Neural-network predictions for materials that may not exist (not simulated directly):

Q: What does ML-r²SCAN give for the (001) surface of YPd (P4/nmm)?
A: The γ_surf is 1.10 J m⁻².

Q: What does ML-G0W0 with spin-orbit coupling give for Cs2Ag2TiSe4 (C222, no. 21)?
A: The estimated band gap is 2.72 eV.

Task: estimate the ML-r²SCAN+rVV10 result for gallium(II) sulfide monolayer on a PdBi2 electrode.
Answer: ideal work of separation (unrelaxed) 0.25 J m⁻²

Q: What does ML-r²SCAN+U give for BaNb2O2(P2O7)2 (P21/c, no. 14)?
A: The estimated band gap is 3.65 eV.